Machine-learning estimates, not calculations

P-3m1 SiTe2(0001) grown on P6_3/mmc V2AlC(10-10) / surrogate r2SCAN+rVV10 / work per unit area to separate the interface into two free surfaces 1.3 J m-2
Pm-3m FeRh(100) grown on Pm-3n W(111) / surrogate r2SCAN+rVV10 / work per unit area to separate the interface into two free surfaces 5.49 J m-2
In(101)/Ga-ended Ti2GaC(0001) (211 MAX type) interface / surrogate r2SCAN+rVV10 (remark: this method has passed no lab check, and failed one on pairs that react) / reversible work per unit area to separate the interface into two free surfaces 1.49 J m-2
Fm-3m SnTe(111) grown on P2_1 Te2O5(100) / surrogate r2SCAN+rVV10 / work per unit area to separate the interface into two free surfaces 1.48 J m-2
Cmcm ZrSi(010) grown on Fm-3m Pt(111) / surrogate r2SCAN+rVV10 / work per unit area to separate the interface into two free surfaces 4.62 J m-2
P-42_1c Pd4S(100) grown on Fm-3m TmN(100) / surrogate r2SCAN+rVV10 (remark: this method failed a lab check: work of separation) / work per unit area to separate the interface into two free surfaces 2.38 J m-2
P6_3/mmc Zr2InN(0001) grown on Pnma FeB(210) / surrogate r2SCAN+rVV10 / work per unit area to separate the interface into two free surfaces 4.39 J m-2
P4/mmm NbIr(100) on I4/mmm Bi2O2Se(103) / surrogate r2SCAN+rVV10 (remark: this method failed a lab check: work of separation) / work per unit area to separate the interface into two free surfaces 2.7 J m-2
I4/mcm Cr5B3(101) grown on Pca2_1 CoAsS(010) / surrogate r2SCAN+rVV10 (remark: this method failed a lab check: work of separation) / work per unit area to separate the interface into two free surfaces 3.09 J m-2
P6/mmm LaGa2(10-12) grown on Pm-3m CsPbBr3(100) / surrogate r2SCAN+rVV10 (remark: this method failed a lab check: work of separation) / work per unit area to separate the interface into two free surfaces 1.29 J m-2
Im-3m K(100) on F-43m BeSe(100) / surrogate r2SCAN+rVV10 (remark: this method failed a lab check: work of separation) / work per unit area to separate the interface into two free surfaces 1 J m-2
I4/mcm Zr2Si(001) grown on R3m RbIO3(11-20) / surrogate r2SCAN+rVV10 (remark: this method failed a lab check: work of separation) / work per unit area to separate the interface into two free surfaces 6.24 J m-2
Al(001)/NiGe(210) (MnP type) interface / surrogate r2SCAN+rVV10 (remark: this method has passed no lab check, and failed one on pairs that react) / reversible work per unit area to separate the interface into two free surfaces 2.26 J m-2
CoAl(110)/B2O3(01−11) (trigonal boria type) interface / surrogate r2SCAN+rVV10 (remark: this method failed a lab check: a work of adhesion's change between two substrates) / reversible work per unit area to separate the interface into two free surfaces 0.42 J m-2
Fm-3m Rh(111) on C2/m Nb2Se(100) / surrogate r2SCAN+rVV10 / work per unit area to separate the interface into two free surfaces 3.36 J m-2
R-3m MoB2(01-12) on Pm-3m ScRh3(111) / surrogate r2SCAN+rVV10 / work per unit area to separate the interface into two free surfaces 4.1 J m-2
R-3c LaCuO3(11-20) on Fd-3m Ge(100) / surrogate r2SCAN+rVV10 (remark: this method failed a lab check: work of separation) / work per unit area to separate the interface into two free surfaces 2.16 J m-2
I4/mmm BaO2(110) grown on P4_2/mnm SnO2(110) / surrogate r2SCAN+rVV10 / work per unit area to separate the interface into two free surfaces 0.87 J m-2
I41/amd Sn(100) on Pm-3m NbO(110) / surrogate r2SCAN+rVV10 / work per unit area to separate the interface into two free surfaces 1.57 J m-2
Fm-3m Ir2P(111) on P-6m2 MoP(10-10) / surrogate r2SCAN+rVV10 / work per unit area to separate the interface into two free surfaces 3.28 J m-2
P2_1/c MoO2(10-1) grown on Fd-3m Mg2GeO4(111) / surrogate r2SCAN+rVV10 (remark: this method failed a lab check: work of separation) / work per unit area to separate the interface into two free surfaces 3.39 J m-2
R-3m RbDyS2(10-14) on P63/mmc CaIn2P2(10-10) / surrogate r2SCAN+rVV10 / work per unit area to separate the interface into two free surfaces 0.73 J m-2
Fm-3m ThN(100) on Pm-3m Fe4N(110) / surrogate r2SCAN+rVV10 / work per unit area to separate the interface into two free surfaces 3.24 J m-2
R-3m CuGaO2(01-12) grown on P3_121 Te(10-10) / surrogate r2SCAN+rVV10 / work per unit area to separate the interface into two free surfaces 0.5 J m-2
Pnma LaAsTe(101) grown on P-62m SrAs(10-10) / surrogate r2SCAN+rVV10 / work per unit area to separate the interface into two free surfaces 0.89 J m-2
I4/mmm NbGa3(001) grown on Immm CsS(101) / surrogate r2SCAN+rVV10 (remark: this method failed a lab check: work of separation) / work per unit area to separate the interface into two free surfaces 0.38 J m-2
Pt3Sn(111)/MoB2(10−14) (rhombohedral MoB2 type) interface / surrogate r2SCAN+rVV10 (remark: this method has passed no lab check, and failed one on pairs that react) / reversible work per unit area to separate the interface into two free surfaces 3.45 J m-2
P6_3/mmc MoTe2(0001) grown on Pm-3m RbCaF3(110) / surrogate r2SCAN+rVV10 / work per unit area to separate the interface into two free surfaces 0.24 J m-2
P6_422 TaSi2(10-10) grown on I4/mmm TiGa3(101) / surrogate r2SCAN+rVV10 / work per unit area to separate the interface into two free surfaces 3.08 J m-2
Fm-3m Pb(100) grown on Cmcm HfSi2(001) / surrogate r2SCAN+rVV10 / work per unit area to separate the interface into two free surfaces 1.34 J m-2
Fm-3m Yb(111) grown on Pnma PtSi(011) / surrogate r2SCAN+rVV10 / work per unit area to separate the interface into two free surfaces 2.88 J m-2
P63/mmc Ti(10-10) on I4/mmm WSi2(101) / surrogate r2SCAN+rVV10 / work per unit area to separate the interface into two free surfaces 4.46 J m-2